1. rhombohedral Cs4BeSb2 [R-3m]: ML-r2SCAN+rVV10 (remark: without LO-TO splitting) top zone-centre optical mode 687 cm-1
2. monolayer GaTe on TiN(100): ML-r2SCAN+rVV10 work of separation without relaxation 0.53 J m⁻²
3. amorphous AlSiZrON (22.2 at.% Al, 20 at.% Si, 2.2 at.% Zr, 11.1 at.% O and 44.4 at.% N): ML-r2SCAN with HSE06's shift (remark: a learned potential made the glass; this method failed a lab check) estimated Tauc gap 3.89 eV
4. B2 ZrRh(221) surface: ML-DFT (r2SCAN) work function Φ 3.56 eV
5. Dy2IrSb [P63/mmc]: ML-DFT (r2SCAN) formation energy from the elements -1.01 eV per atom
6. Ge4As2Te7(0001) contacted by Hf2S(0001): ML-r2SCAN+rVV10 with HSE06 band edges (remark: this method failed a lab check) Schottky barrier Φn 0.00 eV
7. LaRh6GeSi3 [P-6m2]: ML-DFT (r2SCAN) estimated bandgap 0.00 eV
8. monoclinic Fe3Si2Ni6Ge(10-1) surface [P2_1/m]: ML-DFT (r2SCAN) work function Φ 4.64 eV
9. monoclinic In7BSe20 [Cm]: ML-r2SCAN+rVV10 incompressibility 21.0 GPa
10. orthorhombic GeNb2O7 [Pnna]: ML-r2SCAN, without spin-orbit coupling, over all directions average electron effective mass 1.08 mₑ
11. cubic Na2Ca3Y2F14 [I2_13]: ML-r2SCAN+rVV10, quasi-harmonic to first order average linear CTE at 300 K (r2SCAN) 19.9 ppm/K
12. Tl4CdI6 [P4/mnc]: ML-r2SCAN+rVV10 average electron effective mass 0.40 mₑ
13. monoclinic K5TiWO2F11 [Cm], at a temperature of 300 K: ML-DFT (r2SCAN) isotopically pure lattice thermal conductivity 0.69 W/m-K
14. orthorhombic ZrP2S7 [Fddd], Va_S[0], S-rich: ML-r2SCAN+rVV10 formation energy E_f 1.13 eV
15. hexagonal CaTcO3(10-10) surface [P6_3/mmc]: ML-DFT (r2SCAN) VBM depth below vacuum 3.92 eV
16. Gd2Ti2O7(100) deposited on La2Zr2O7(110): ML-r2SCAN+rVV10 with HSE06 band edges (remark: 4f levels left out) valence-band edge of the film above that of the substrate -0.09 eV
17. BaSr3Mn2Ge4S12O2 [P-421m], (001) surface, from the bulk band edges: ML-DFT (r2SCAN) VBM depth below vacuum 5.65 eV
18. hexagonal magnesium hydride [P6_3/mmc]: ML-DFT (r2SCAN) estimated bandgap 3.21 eV
19. Rh(001) on top of MoO2(010) (tugarinovite type): ML-r2SCAN+rVV10 (remark: this method failed a lab check) W_sep 2.23 J m⁻²
20. Zn2ScZrO6 [P21/c]: ML-hybrid DFT (HSE06) estimated bandgap 0.00 eV
21. Ti3V4N8 [R-3m]: ML-DFT (r2SCAN) incompressibility 283 GPa
22. monoclinic Co2B2Se3Te [C2]: ML-r2SCANh total (electronic + ionic) dielectric constant 11.5
23. amorphous Hf46Al24Cu16Ti14 oxide: ML-r2SCAN with HSE06's shift (remark: a learned potential made the glass; this method failed a lab check) estimated Tauc gap 4.11 eV
24. tetragonal Sr4SnTe5 [I4]: ML-r2SCAN+rVV10 formation energy from the elements -1.67 eV per atom